These calculated values have been blurred a little, so none is exact

approximate DFT-HSE06 gives In on Hf's site in monoclinic HfO2 in P21/c (remark: the host may rearrange around In_Hf(+1)) a (0/+) charge transition level above the VBM of 0.66 eV.